Estimated by a model fitted to DFT

compound	space group	system	method	remark	result
α-Al2O3	R-3c	Si on O's site next to Zn on Al's site	ML-hybrid DFT (HSE06)	-	binding energy (positive if they attract) (Fermi level at mid-gap) 0.48 eV
monoclinic zirconia	-	vacancy–Sr defect pair (v<sub>Zr</sub>–Sr<sub>Zr</sub>)	surrogate hybrid DFT (HSE06)	-	binding energy (positive if they attract) (between neutral defects) 1.67 eV
ZnTe (zinc telluride)	-	vacancy-assisted diffusion of substitutional F on Te sites, triply positive	ML-estimated DFT (r2SCAN)	-	migration barrier 1.39 eV
polar orthorhombic hafnium oxide	-	As diffusing interstitially, triply positive	surrogate DFT (r2SCAN)	-	migration barrier 2.06 eV
3C-silicon carbide	F-43m	Mg–Al defect pair (Mg<sub>C</sub>–Al<sub>Si</sub>)	surrogate hybrid DFT (HSE06)	-	binding energy (positive if they attract) (Fermi level at the conduction band's bottom) -0.83 eV
Si (silicon)	-	Cu–P defect pair (Cu<sub>i</sub>–P<sub>Si</sub>)	ML-estimated hybrid DFT (HSE06)	-	binding energy (positive if they attract) (between neutral defects) 0.45 eV
beta-silicon nitride	-	Zr–Ta defect pair (Zr<sub>Si</sub>–Ta<sub>Si</sub>)	ML-predicted hybrid DFT (HSE06)	shallow levels aren't counted	transition level above valence band (-1/-2) 4.95 eV
GaP (gallium phosphide)	-	H–C defect pair (H<sub>i</sub>–C<sub>Ga</sub>)	ML-predicted hybrid DFT (HSE06)	-	binding energy (positive if they attract) (C_Ga(0) + H_i(-1) → C_Ga–H_i(-1)) 1.75 eV
ordered ferroelectric HZO	-	N diffusing interstitially, singly negative	ML-estimated DFT (r2SCAN)	-	migration barrier 1.07 eV
ZrSiO<sub>4</sub> (zirconium silicate)	I4<sub>1</sub>/amd	Li–Ga defect pair (Li<sub>Si</sub>–Ga<sub>Zr</sub>)	estimated hybrid DFT (HSE06)	-	binding energy (positive if they attract) (Ga_Zr(-1) + Li_Si(-2) → Ga_Zr–Li_Si(-3)) 0.02 eV
zinc-blende ZnS	F-43m	Ge on Zn's site next to Li on Zn's site	estimated hybrid DFT (HSE06)	shallow levels aren't counted	transition level above valence band (+1/-1) 2.16 eV
orthorhombic disilicon dinitride oxide	-	vacancy-assisted diffusion of substitutional Cl on N sites, singly negative	ML-DFT (r2SCAN)	-	migration barrier 4.69 eV
zinc-blende boron arsenide	-	Li–Fe defect pair (Li<sub>i</sub>–Fe<sub>B</sub>)	surrogate hybrid DFT (HSE06)	-	binding energy (positive if they attract) (Fermi level at the conduction band's bottom) 0.93 eV
ZnO (zinc oxide)	-	P–Ag defect pair (P<sub>O</sub>–Ag<sub>Zn</sub>)	ML-estimated hybrid DFT (HSE06)	shallow levels aren't counted	transition level above valence band (+4/+2) 0.7 eV
wurtzite AlN	P63mc	As on Al's site next to Fe on Al's site	ML-estimated hybrid DFT (HSE06)	-	binding energy (positive if they attract) (As_Al(+1) + Fe_Al(0) → As_Al–Fe_Al(+1)) 0.98 eV
zinc-blende SiGe	F-43m	F–Sb defect pair (F<sub>i</sub>–Sb<sub>Si</sub>), an ordered alloy	ML-estimated hybrid DFT (HSE06)	-	binding energy (positive if they attract) (Sb_Si(+1) + F_i(+1) → Sb_Si–F_i(+2)) -0.32 eV
α-quartz germanium dioxide	P3<sub>1</sub>21	Zr–Be defect pair (Zr<sub>Ge</sub>–Be<sub>Ge</sub>)	surrogate hybrid DFT (HSE06)	shallow levels aren't counted	transition level above valence band (0/-1) 2.6 eV
MgO	Fm-3m	As on O's site next to Zn on Mg's site	ML-predicted hybrid DFT (HSE06)	-	binding energy (positive if they attract) (between neutral defects) 0.84 eV
GaAs (gallium arsenide)	-	Li–Si defect pair (Li<sub>i</sub>–Si<sub>As</sub>)	estimated hybrid DFT (HSE06)	-	binding energy (positive if they attract) (Si_As(-1) + Li_i(+1) → Si_As–Li_i(0)) 0.37 eV
GaN (gallium nitride)	-	Fe diffusing interstitially, triply positive	surrogate DFT (r2SCAN)	-	migration barrier 1.51 eV
AlAs (aluminum arsenide)	-	vacancy-assisted diffusion of substitutional Nb on Al sites, singly negative	surrogate DFT (r2SCAN)	-	migration barrier 1.99 eV
cubic calcium fluoride	-	Ni–Mg defect pair (Ni<sub>i</sub>–Mg<sub>Ca</sub>)	ML-predicted hybrid DFT (HSE06)	-	binding energy (positive if they attract) (Mg_Ca(0) + Ni_i(0) → Mg_Ca–Ni_i(0)) 0.49 eV
quartz (silica)	P3<sub>2</sub>21	Cu–Mg defect pair (Cu<sub>i</sub>–Mg<sub>Si</sub>)	ML-hybrid DFT (HSE06)	shallow levels aren't counted	transition level above valence band (-1/-3) 7.49 eV
rutile tin dioxide	-	F–Hf defect pair (F<sub>i</sub>–Hf<sub>Sn</sub>)	ML-predicted hybrid DFT (HSE06)	-	binding energy (positive if they attract) (Hf_Sn(0) + F_i(+1) → Hf_Sn–F_i(+1)) 0.59 eV